Surrogate-model predictions

Crystal & Method & Remark & Interfacial work of separation [J/m²] \\
\hline
TaN(100) (Fm-3m)/Nb(110) (Im-3m) & surrogate r2SCAN+rVV10 & - & 3.43 \\
NbGe$_2$(10-10) (P6$_2$22)/TaAs$_2$(20-1) (C2/m) & surrogate r2SCAN+rVV10 & - & 2.23 \\
HfIr$_3$(110) (Pm-3m)/Si$_3$N$_4$(10-10) (P31c) & surrogate r2SCAN+rVV10 & this method failed a lab check: work of separation & 3.44 \\
CuInSe$_2$(110) (I-42d)/SiGe(110) (F-43m) & surrogate r2SCAN+rVV10 & - & 1.85 \\
FePt(001) (P4/mmm)/YSi$_2$(101) (I4$_1$/amd) & surrogate r2SCAN+rVV10 & - & 4.69 \\
FePt(101) (P4/mmm)/CaSb$_2$O$_6$(10-11) (P-31m) & surrogate r2SCAN+rVV10 & this method failed a lab check: work of separation & 1.36 \\
ZnF$_2$(110)/Os(0001) interface & surrogate r2SCAN+rVV10 & this method failed a lab check: a work of adhesion's change between two substrates & 0.82 \\
HfSe$_3$(001) (P2$_1$/m)/Cs$_2$O(0001) (R-3m) & surrogate r2SCAN+rVV10 & - & 0.54 \\
Fm-3m Rh2P(111) on R-3m Ti5Al2C3(0001) & surrogate r2SCAN+rVV10 & - & 4.61 \\
InP(111)A (F-43m)/CaMg$_2$As$_2$(0001) (P-3m1) & surrogate r2SCAN+rVV10 & - & 0.97 \\
Ru$_7$B$_3$(10-10) (P6$_3$mc)/TeO$_2$(110) (P4$_1$2$_1$2) & surrogate r2SCAN+rVV10 & this method failed a lab check: work of separation & 1.92 \\
SrAg$_5$(10-10) (P6/mmm)/Ge$_2$As$_2$Te$_5$(0001) (P-3m1) & surrogate r2SCAN+rVV10 & this method failed a lab check: work of separation & 1.18 \\